Estimates from a network trained on simulations for materials that may not exist (not calculations).

Cs2NiAtO6 (C2/m); ML-r2SCAN+U; electron effective mass: 12.1 mₑ
orthorhombic LiWO2(PO4) (Pna2_1, no. 33); ML-DFT-r2SCAN; electron effective mass: 3.8 mₑ
triclinic C17H15N2O3P (P-1, no. 2); ML-r2SCAN+rVV10; electron effective mass: 8.0 mₑ
orthorhombic LuVO3 (Pnma, no. 62); ML-r2SCAN+U; electron effective mass: 4.0 mₑ
NaAg3Cu12O8 (R-3m); ML-r2SCAN+U+rVV10; electron effective mass: 1.18 mₑ
tetragonal TiSnO4 (I4_1/amd, no. 141); ML-DFT-r2SCAN; electron effective mass: 1.08 mₑ
orthorhombic MgSn7Ge2Pb14Se26 (Imm2, no. 44); ML-r2SCAN+rVV10; electron effective mass: 0.243 mₑ
LaYNa2O4 (P-3m1); ML-DFT-r2SCAN; electron effective mass: 0.69 mₑ
La10Zn2Cu4O21 (Pmmn); ML-DFT-r2SCAN; electron effective mass: 1.92 mₑ
triclinic MnTeIF (P-1, no. 2); ML-r2SCAN+rVV10; electron effective mass: 0.59 mₑ
monoclinic FrMgSbTe3 (P2_1/m, no. 11); ML-r2SCAN+rVV10; electron effective mass: 0.32 mₑ
triclinic H6C2SN15F3 (P-1, no. 2); ML-r2SCAN+rVV10; electron effective mass: 11.9 mₑ